Approximate values from a learned model for real and hypothetical materials.

We ran ML-r²SCAN+rVV10 with HSE06 band edges on Sn(100) on NaCl(110) (rock salt structure) and found that its φ$_{Bn}$ is 2.96 eV.